ML-r2SCAN+U predicts that MnPuF6 (space group Fm-3m, #225) (remark: without LO-TO splitting) has a highest zone-center phonon frequency of 538 cm⁻¹.

ML-r2SCAN meta-GGA predicts that amorphous Al53Mo38Ti9 oxide (remark: a learned potential made the glass) has a static dielectric constant of 11.